Learned estimates of DFT results (not first-principles results).

[ML-r²SCAN+rVV10] melt-quenched amorphous Mg0.62Ti0.38O1.38 (remark: a learned potential made the glass): Young's modulus (Y) = 123 GPa
[ML-r²SCAN+rVV10] melt-quenched amorphous As0.51Se0.33Hf0.16 (remark: a learned potential made the glass): Young's modulus (Y) = 30.4 GPa
[ML-r²SCAN+rVV10] amorphous Hf38Y31Al31 oxide (remark: a learned potential made the glass): Young's modulus (Y) = 136 GPa
[ML-r²SCAN+rVV10] amorphous Hf62B38 oxide (remark: a learned potential made the glass): Young's modulus (Y) = 116 GPa
[ML-DFT (r2SCAN)] a-Fe0.77Y0.08Zr0.08Ni0.07 (remark: a learned potential made the glass; the modulus is about 15% above a fully relaxed glass's): Young's modulus (Y) = 111 GPa
[ML-r²SCAN+rVV10] amorphous Si83Ca17 oxynitride with 39% N (remark: a learned potential made the glass): Young's modulus (Y) = 119 GPa
[ML-r²SCAN+rVV10] amorphous Ag61Mg21Ge10Al8 oxide (remark: a learned potential made the glass): Young's modulus (Y) = 76 GPa
[ML-r²SCAN+rVV10] amorphous La55Hf27Al18 oxide (remark: a learned potential made the glass): Young's modulus (Y) = 98 GPa